Estimated by a model fitted to DFT

1. argutite (GeO2), complex of the Mn-on-Ge substitution and a single Se atom replacing O at nearest-neighbour separation: estimated HSE06 (remark: shallow levels aren't counted) (0/-1) level measured from the valence band maximum 2.53 eV
2. 3C-SiC, In-on-C substitution adjacent to B on the Si sublattice: ML-estimated HSE06 (remark: shallow levels aren't counted) ε(+1/0) referenced to the valence band edge 0.88 eV
3. monoclinic HfO2 [P21/c], nearest-neighbor pair of Ba on the Hf site and B on the Hf site: ML-HSE06 (remark: shallow levels aren't counted) 0/-1 ionization level above the VBM 0.9 eV
4. zinc-blende GaP [F-43m], nearest-neighbor pair of a missing P atom and Sc on the Ga site: ML-predicted HSE06 (remark: shallow levels aren't counted) position of the +1/0 level above the VBM 1.06 eV
5. zircon, ZrSiO4, nearest-neighbor pair of a Be atom at an interstitial site and C replacing an O atom: ML-predicted HSE06 (remark: shallow levels aren't counted) ε(+6/+4) referenced to the valence band edge 1.84 eV
6. diamond-cubic Ge [Fd-3m], Te on Ge's site next to interstitial Na: estimated HSE06 (remark: shallow levels aren't counted) ε(+3/+1) − E_V 0.41 eV
7. alpha-quartz SiO2 [P3221], one C atom in an interstitial position and one Ge atom in place of a host Si atom side by side: ML-HSE06 (remark: shallow levels aren't counted) transition level above valence band (-1/-2) 5.8 eV
8. β-Ga2O3, vacancy left by a missing Ga atom in the first coordination shell of Mo substituting for Ga: ML-predicted HSE06 (remark: shallow levels aren't counted) ε(-1/-2) referenced to the valence band edge 2.91 eV
9. Hf0.5Zr0.5O2 in hafnia's polar orthorhombic form, with Hf and Zr in alternate (001) planes, substitutional Ta on the Zr sublattice paired with a Ti_Hf substitution: ML-HSE06 (remark: shallow levels aren't counted) thermodynamic charge transition level (+2/+1) from the valence band 0.41 eV
10. rock-salt MgO, 1NN complex of In at a site normally held by Mg with In on the Mg sublattice: ML-HSE06 (remark: shallow levels aren't counted) position of the +2/+1 level above the VBM 5.59 eV
11. wurtzite ZnO, complex of Be substituting for Zn and the O vacancy: surrogate HSE06 (remark: shallow levels aren't counted) location of ε(+2/0) above the valence band edge 2.05 eV
12. hexagonal gallium(III) nitride, complex formed by a vanadium interstitial and a Mg substitutional on Ga: surrogate hybrid DFT (HSE06) (remark: shallow levels aren't counted) E(0/+) - E_VBM 2.61 eV
13. zinc-blende GaAs, nearest-neighbor pair of interstitial fluorine and a calcium atom occupying a gallium site: estimated HSE06 (remark: shallow levels aren't counted) position of the 0/-2 level above the VBM 0.52 eV
14. zinc-blende InP, Ga occupying one P site immediately neighbouring the Ba_In substitutional defect: surrogate HSE06 (remark: shallow levels aren't counted) transition level for +3/+1 relative to the VBM 0.38 eV
15. wurtzite AlN, Ta_Al-Zr_Al pair: ML-estimated HSE06 (remark: shallow levels aren't counted) transition level above valence band (+1/0) 4.19 eV
16. bixbyite Sc2O3, one Zn atom in place of a host Sc atom immediately neighbouring a single N atom replacing O: ML-predicted HSE06 (remark: shallow levels aren't counted) ε(+4/+3) referenced to the valence band edge 0.21 eV
17. α-Al2O3, nearest-neighbor pair of Zn at an Al site and a Na atom occupying an Al site: estimated HSE06 (remark: shallow levels aren't counted) thermodynamic +1/0 level above the valence band 0.65 eV
18. zinc-blende AlAs [F-43m], Ca-on-Al substitution paired with a single Al vacancy at nearest-neighbour distance: surrogate HSE06 (remark: shallow levels aren't counted) E(+1/0) − E_VBM 0.27 eV
19. rutile SnO2, Na_i interstitial beside a manganese atom occupying a tin site: ML-estimated HSE06 (remark: shallow levels aren't counted) +3/+2 level relative to the VBM 0.04 eV
20. baddeleyite (ZrO2), nearest-neighbour pair of substitutional Ca on the Zr site and Mn substituting for Zr: surrogate HSE06 (remark: shallow levels aren't counted) +1/0 ionization level above the VBM 0.92 eV
21. silicon, complex of interstitial Cr and a Fe interstitial: estimated HSE06 (remark: shallow levels aren't counted) E(+2/+1) − E_VBM 0.43 eV
22. bixbyite In2O3, one As atom in place of a host In atom as a nearest neighbour of As at a site normally held by In: ML-estimated HSE06 (remark: shallow levels aren't counted) +2/0 level, VBM-referenced 2.37 eV
23. molybdenite (MoS2) [P63/mmc], Ti replacing a Mo atom beside a Ta atom occupying a Mo site: ML-HSE06 (remark: shallow levels aren't counted) ε(-2/-3) above the valence band maximum 1.14 eV
24. β-Si3N4 [P63/m], substitutional Nb on the Si site next to a single Ge atom replacing Si: ML-estimated HSE06 (remark: shallow levels aren't counted) transition level above valence band (-1/-2) 4.57 eV
25. hafnon, HfSiO4, extra, interstitial beryllium atom beside strontium substituting for silicon: estimated HSE06 (remark: shallow levels aren't counted) +1/0 thermodynamic level (from VBM) 1.4 eV
26. zinc-blende SiGe [F-43m], Zn_Si-V_Si pair, an ordered alloy: ML-predicted HSE06 (remark: shallow levels aren't counted) ε(+1/0) above the valence band maximum 0.02 eV
27. zinc-blende GaSb, complex of a tungsten atom occupying a gallium site and an Y_Ga substitution: ML-predicted HSE06 (remark: shallow levels aren't counted) energy of the +1/0 transition above the valence band top 0.52 eV
28. anatase TiO2, Mg on the Ti sublattice adjacent to Ta occupying one Ti site: ML-HSE06 (remark: shallow levels aren't counted) +2/+1 thermodynamic level (from VBM) 0.71 eV
29. fluorite CeO2, Sr_Ce-W_Ce complex: estimated HSE06 (remark: shallow levels aren't counted) 0/-1 ionization level above the VBM 3.03 eV
30. bulk hexagonal BN, aluminum atom occupying a boron site next to substitutional chlorine on the nitrogen sublattice: surrogate HSE06 (remark: shallow levels aren't counted) transition level for +1/0 relative to the VBM 3.54 eV
31. InGaZnO4 [P2/m], nearest-neighbour configuration of La occupying one Zn site and Ba at a site normally held by Ga, an ordered alloy: surrogate HSE06 (remark: shallow levels aren't counted) +2/+1 ionization level above the VBM 0.55 eV